Predictions of a model fitted to DFT for real and hypothetical materials (not simulated directly)

Calculations on non-crystalline SiO2-P2O5-TiO2 (molar ratio 72.7:13.6:13.6) with ML-r2SCAN+rVV10 (remark: a learned potential made the glass) yield a ΔEf of -2.83 eV per atom.

With ML-r2SCAN+rVV10, we obtain for non-crystalline Te50Ge29Sc21 (remark: a learned potential made the glass) a ΔEf of -0.39 eV per atom.

Calculations on amorphous Ge59Sn10Se31 with ML-r2SCAN+rVV10 (remark: a learned potential made the glass) yield a ΔEf of -0.03 eV per atom.

Calculations on non-crystalline La2O3-B2O3-SiO2-SnO2 (molar ratio 31.2:28.8:32:8) with ML-r2SCAN+rVV10 (remark: a learned potential made the glass) yield a ΔEf of -3.14 eV per atom.

Calculations on amorphous Hf84Si11Zr5 oxide with ML-r2SCAN+rVV10 (remark: a learned potential made the glass) yield a ΔEf of -3.64 eV per atom.

With ML-r2SCAN+rVV10, we obtain for non-crystalline ZnO-PbO-HfO2 (molar ratio 62:31:7) (remark: a learned potential made the glass) a ΔEf of -1.72 eV per atom.

Calculations on amorphous In31Si30Al27Ga12 oxide with ML-r2SCAN+rVV10 (remark: a learned potential made the glass) yield a ΔEf of -2.54 eV per atom.

Calculations on non-crystalline HfO2-SiO2-TeO2 (molar ratio 51:28:21) with ML-r2SCAN+rVV10 (remark: a learned potential made the glass) yield a ΔEf of -2.94 eV per atom.

Calculations on non-crystalline C19N40Si41 (ρ = 2.359 g/cm³) with ML-r2SCAN+rVV10 (remark: a learned potential made the glass) yield a ΔEf of -0.48 eV per atom.

With ML-r2SCAN+rVV10, we obtain for non-crystalline GeO2-SnO2-Ga2O3 (molar ratio 70.8:25:4.2) (remark: a learned potential made the glass) a ΔEf of -1.70 eV per atom.

With ML-r2SCAN+rVV10, we obtain for amorphous Si94Al6 oxynitride with 68% N (remark: a learned potential made the glass) a ΔEf of -1.60 eV per atom.

Calculations on non-crystalline Fe65B14Mo11N10 with ML-DFT (r2SCAN) (remark: a learned potential made the glass) yield a ΔEf of 0.04 eV per atom.

Calculations on non-crystalline Al2O3-Y2O3-TiO2 (molar ratio 50:28.6:21.4) with ML-r2SCAN+rVV10 (remark: a learned potential made the glass) yield a ΔEf of -3.47 eV per atom.

With ML-r2SCAN+rVV10, we obtain for amorphous Zr44Sn40Co16 oxide (remark: a learned potential made the glass) a ΔEf of -2.65 eV per atom.

With ML-DFT (r2SCAN), we obtain for amorphous Si58B24Al12W6 (remark: a learned potential made the glass) a ΔEf of 0.21 eV per atom.

With ML-r2SCAN+rVV10, we obtain for non-crystalline HfO2-ZrO2-TiO2 (molar ratio 45:33:22) (remark: a learned potential made the glass) a ΔEf of -3.62 eV per atom.

Calculations on non-crystalline Si0.86Ta0.14O1.38N0.46 with ML-r2SCAN+rVV10 (remark: a learned potential made the glass) yield a ΔEf of -2.40 eV per atom.

With ML-r2SCAN+rVV10, we obtain for non-crystalline B2O3-SiO2-HfO2-Y2O3 (molar ratio 26.7:42.7:24:6.7) (remark: a learned potential made the glass) a ΔEf of -3.03 eV per atom.

Calculations on non-crystalline TiO2-La2O3-Ta2O5 (molar ratio 54:26.3:19.7) with ML-r2SCAN+rVV10 (remark: a learned potential made the glass) yield a ΔEf of -3.45 eV per atom.

With ML-r2SCAN+rVV10, we obtain for non-crystalline Hf58C28O14 (ρ = 2.229 g/cm³) (remark: a learned potential made the glass) a ΔEf of -1.17 eV per atom.

Calculations on non-crystalline Sb51Se25S24 with ML-r2SCAN+rVV10 (remark: a learned potential made the glass) yield a ΔEf of -0.12 eV per atom.

With ML-r2SCAN+rVV10, we obtain for non-crystalline W0.96Mg0.04O1.2N1.15 (remark: a learned potential made the glass) a ΔEf of -1.41 eV per atom.

Calculations on amorphous Pb32Te30La22Si16 oxide with ML-r2SCAN+rVV10 (remark: a learned potential made the glass) yield a ΔEf of -2.13 eV per atom.

Calculations on non-crystalline Al2O3-CaO-SiO2 (molar ratio 29:36.1:34.8) with ML-r2SCAN+rVV10 (remark: a learned potential made the glass) yield a ΔEf of -3.22 eV per atom.